According to ML-r2SCAN meta-GGA, the (100) surface of SnV2O7 (Pa-3) has an IP of 8.81 eV.
According to ML-r2SCAN meta-GGA, ScZrZn$_{17}$ (R3m) has a shear modulus G of 64 GPa.
According to ML-r2SCAN+rVV10, the (1 0 1) face of LaGaC (Cmcm) has a surface energy of 1.05 J/m².
According to ML-r2SCAN+rVV10, a-Ge$_{0.81}$Zr$_{0.19}$O$_2$ (remark: a learned potential made the glass) has a formation energy per atom (E$_{form}$) of -2.05 eV per atom.
At the ML-RPBE level, the (10-13) face of Cd$_3$Se$_2$ (P-3m1) shows an E$_{ads}$(N) from RPBE of 2.40 eV.
According to ML-r2SCAN with HSE06 band edges, a film of Zr$_2$Pd on O-terminated diamond(001) (remark: this method failed a lab check) has an n-type Schottky barrier of 3.11 eV.
According to ML-r2SCAN+rVV10, amorphous Hf82Al15Nb3 oxide (remark: a learned potential made the glass) has a modulus of elasticity in tension of 151 GPa.
At the ML-r2SCAN+rVV10 level, an I4$_1$/amd Sn(110)/Pnma SrSnO$_3$(010) stack (remark: this method failed a lab check) shows a work of interfacial separation of 1.17 J/m².